Task: estimate the ML-r2SCAN meta-GGA result for the SrCuP (10-11) surface (#194).
Answer: work function 2.35 eV

Q: What does ML-r2SCAN+rVV10 give for LuSbTe (Pnma)?
A: The hole mass is 0.312 m_e.

Task: estimate the ML-r2SCAN meta-GGA result for an isolated Zn impurity in face-centered cubic platinum.
Answer: heat of solution from its element -1.56 eV

Q: What does ML-HSE06 + SOC give for the GaAs/Hg0.125Mg0.875S heterojunction, (001) orientation, at the in-plane lattice constant of AlAs0.625P0.375 (remark: this method failed a lab check)?
A: The electron barrier from the first layer into the second is -0.05 eV.